Surrogate-model predictions

MnGa(001) on a TaNi2(112) substrate was studied in ML-r2SCAN+rVV10, where its work of separation equals 4.32 J/m².